Crystal	Symmetry	Functional	Electron effective mass [m_e]
U3Tl4In3FeCl21	P-31c	ML-r2SCAN+U+rVV10	22.6
Cs7KSr6F20	P1, no. 1	ML-DFT (r2SCAN)	0.51
sodium yttrium orthosilicate	Pnma, no. 62	ML-DFT (r2SCAN)	0.52
Mg2PdF6	P42/mnm	ML-DFT (r2SCAN)	27.2
antimony pentoxide	P-1, no. 2	ML-DFT (r2SCAN)	0.274
K4Mn3Pd3F16	R3c	ML-r2SCAN+U+rVV10	4.2
TlScGeCl6	P312, no. 149	ML-r2SCAN+rVV10	8.7
AgBe2AlS4	R-3m, no. 166	ML-r2SCAN, without spin-orbit coupling, over all directions	0.50
Ta2CaSe2S4	Cm, no. 8	ML-r2SCAN+rVV10	0.77
LuNpTlHgAs3O13	C2/c	ML-DFT (r2SCAN)	17.5
Sr2Ca2SN2	C2, no. 5	ML-DFT (r2SCAN)	0.40
Sc2Al3Bi3O12	Ia-3d	ML-DFT (r2SCAN)	1.56
Ba3AlSb3	Cmce	ML-r2SCAN+rVV10	0.55
Al32H36NiSe4	P-1, no. 2	ML-r2SCAN+rVV10	1.29
InAlSc2O6	R3	ML-r2SCAN+U	0.57
LiGaTiO4	Imma, no. 74	ML-r2SCAN+U	1.05
LaYTa2O8	C2/m, no. 12	ML-DFT (r2SCAN)	2.15
Ni3Cr2O6	C2/m	ML-r2SCAN+U	3.8
SrAg2S2	I41/amd, no. 141	ML-DFT (r2SCAN)	0.43
Zn7Fe2O10	P1	ML-r2SCAN+U	0.50
SrNi2F8	C2, no. 5	ML-r2SCAN+U	4.5
LuGaAg4Bi2O9	P21/m, no. 11	ML-DFT (r2SCAN)	1.25
Rb4Cu6O5	P-62c, no. 190	ML-r2SCAN+U	0.83
Sb8Se3O9	P-1	ML-r2SCAN+rVV10	0.80